Surrogate-model predictions

ML-r²SCAN+rVV10 run on tetragonal NaMgAs(001) on rhombohedral NaLuS2(10-14) finished: work of separation = 0.4 J/m²
ML-r²SCAN+rVV10 run on cubic LuPd(110) on orthorhombic MgTi2O5(110) (remark: this method failed a lab check: work of separation) finished: work of separation = 1.67 J/m²
ML-r²SCAN+rVV10 run on M-LiTa3O8(010) on cubic YN(100) finished: work of separation = 1.84 J/m²
ML-r²SCAN+rVV10 run on tetragonal SnO(001) on orthorhombic PdS2(001) finished: work of separation = 0.41 J/m²
ML-r²SCAN+rVV10 run on orthorhombic PtGe(001) on orthorhombic Sr3As4(110) (remark: this method failed a lab check: work of separation) finished: work of separation = 1.36 J/m²
ML-r²SCAN+rVV10 run on cubic Laves phase LuIr2(110) on hexagonal Cr2AlC(0001) finished: work of separation = 4.71 J/m²
ML-r²SCAN+rVV10 run on Re(0001)/V-ended cubic perovskite-type SrVO3(001) interface (remark: this method has passed no lab check, and failed one on pairs that react) finished: work of separation = 1.96 J/m²
ML-r²SCAN+rVV10 run on hexagonal V2AlC(10-10) on tetragonal CoSn2(101) finished: work of separation = 1.76 J/m²
ML-r²SCAN+rVV10 run on tetragonal Mo5Si3(101) on orthorhombic Ni2Si(001) finished: work of separation = 4.29 J/m²
ML-r²SCAN+rVV10 run on sulvanite-type Cu3TaTe4(110) on cubic KBr(110) finished: work of separation = 0.45 J/m²
ML-r²SCAN+rVV10 run on cubic ZrIr3(100) on tetragonal ThOS(001) (remark: this method failed a lab check: work of separation) finished: work of separation = 2.95 J/m²
ML-r²SCAN+rVV10 run on Pm-3m LaPb3(110) on R-3m LiCoO2(0001) (remark: this method failed a lab check: work of separation) finished: work of separation = 1.24 J/m²